Approximate values from a learned model (not simulated directly).

| formula | functional | unrelaxed work of separation [J/m²] |
|---|---|---|
| monolayer WSe2 on Sb(0001) | ML-r2SCAN+rVV10 | 0.26 |
| ZrSiSe contact to 1L-MoS2 | ML-r2SCAN+rVV10 | 0.29 |
| ZrTe2 contact to 1L-WSi2N4 | ML-r2SCAN+rVV10 | 0.27 |
| monolayer MoSi2N4 on Ir(110) | ML-r2SCAN+rVV10 | 0.77 |
| NbSe2 contact to 1L-BiOI | ML-r2SCAN+rVV10 | 0.24 |
| Ag(111) contact to 1L-InSe | ML-r2SCAN+rVV10 | 0.59 |
| monolayer MoSe2 on NbSe2 | ML-r2SCAN+rVV10 | 0.32 |
| As(0001) contact to 1L-BiOI | ML-r2SCAN+rVV10 | 0.23 |
| Cu(110) contact to 1L-SnS2 | ML-r2SCAN+rVV10 | 4.36 |
| monolayer MoS2 on As(0001) | ML-r2SCAN+rVV10 | 0.28 |
| ZrC(100) contact to 1L-Bi2Se3 | ML-r2SCAN+rVV10 | 0.57 |
| ZrN(100) contact to 1L-Bi2Se3 | ML-r2SCAN+rVV10 | 1.71 |
| NbS2 contact to 1L-MoTe2 | ML-r2SCAN+rVV10 | 0.37 |
| Al(111) contact to 1L-GeS | ML-r2SCAN+rVV10 | 0.58 |
| VN(100) contact to 1L-BiOI | ML-r2SCAN+rVV10 | 0.39 |
| RhTe2 contact to 1L-GaSe | ML-r2SCAN+rVV10 | 0.26 |
| Pd(110) contact to 1L-BiOBr | ML-r2SCAN+rVV10 | 0.84 |
| CoSi2(111) contact to 1L-Sb2Te3 | ML-r2SCAN+rVV10 | 0.66 |
| Fe(110) contact to 1L-h-BN | ML-r2SCAN+rVV10 | 1.15 |
| Cd(0001) contact to 1L-ZrS3 | ML-r2SCAN+rVV10 | 0.46 |
| AuIn2(111) contact to 1L-MoSi2N4 | ML-r2SCAN+rVV10 | 0.29 |
| 1T-TaS2 contact to 1L-α-In2Se3 (octahedral In down) | ML-r2SCAN+rVV10 | 0.26 |
| Ti2CCl2 contact to 1L-HfS2 | ML-r2SCAN+rVV10 | 0.24 |
| Fe(100) contact to 1L-InSe | ML-r2SCAN+rVV10 | 3.26 |
| NbSe2 contact to 1L-MoSi2N4 | ML-r2SCAN+rVV10 | 0.30 |
| Td-WTe2 contact to 1L-h-BN | ML-r2SCAN+rVV10 | 0.25 |
| Al(110) contact to 1L-BiOBr | ML-r2SCAN+rVV10 | 0.31 |
| Ag(111) contact to 1L-BiOI | ML-r2SCAN+rVV10 | 0.47 |
| IrO2(110) contact to 1L-α-In2Se3 (octahedral In down) | ML-r2SCAN+rVV10 | 0.96 |
| Ru(10-11) contact to 1L-WS2 | ML-r2SCAN+rVV10 | 1.58 |
| Sb(0001) contact to 1L-WSSe (S side down) | ML-r2SCAN+rVV10 | 0.25 |